Surrogate-model predictions for possibly hypothetical materials:

ScCuAg2 in I-4m2 by ML-DFT (r2SCAN) -> Drude plasma frequency 4.60 eV
Sr$_{5}$Sn$_{3}$ in P4$_{1}$32, cubic by ML-DFT (r2SCAN) -> Drude plasma frequency 0.43 eV